These calculated values have been blurred a little, so none is exact.

Turning to a pair made of Sr substituting for Zr and Sr substituting for Zr in monoclinic O2Zr (#14) (remark: the host may rearrange around Sr_Zr–Sr_Zr(-2)), the approximate HSE06 metastable double acceptor level (−1/−2) above Ev amounts to 1.17 eV.
Approximate r²SCAN | C on O's site next to Ca on Al's site in α-Al2O3 (R-3c) (remark: C_O–Ca_Al(+5) may not be converged) | metastable transition level (+5/+4) above Ev | about 1.80 eV
Approximate HSE06 puts the metastable triple acceptor level (−2/−3) above Ev for Ca on Hf's site next to Lu on Hf's site in monoclinic HfO2 (P21/c) at about 1.49 eV.
The short answer is that the approximate r²SCAN metastable double donor level (+2/+1) above Ev for a pair made of Si substituting for Ga and F substituting for N in wurtzite GaN is 1.54 eV.
Modelling a pair made of Zr substituting for Hf and C substituting for O in o-HfO2 (#29) with approximate PBE0, one finds that the metastable donor level (+1/0) above Ev is about 3.14 eV.
In the approximate r²SCAN description of Mg substituting for Hf in baddeleyite-type HfO2, the metastable acceptor level (0/−1) above Ev is about 0.71 eV.
System: a pair made of interstitial H and N substituting for C in 3C-CSi (#216); functional: approximate r²SCAN; metastable double donor level (+2/+1) above Ev: about 1.16 eV.
Going by approximate HSE06, the metastable triple acceptor level (−2/−3) above Ev for O substituting for N in β-N4Si3 (remark: the host may rearrange around O_N(-3); some electrons of O_N(-3) may be the host's own) should be 4.6 eV.
In approximate r²SCAN, the metastable double acceptor level (−1/−2) above Ev associated with a pair made of interstitial Cu and Sn substituting for Hf in monoclinic HfO2 is 4.3 eV.
The approximate HSE06 metastable transition level (+6/+5) above Ev for a pair made of N substituting for O and Mo substituting for In in bixbyite In2O3 is 0.50 eV.
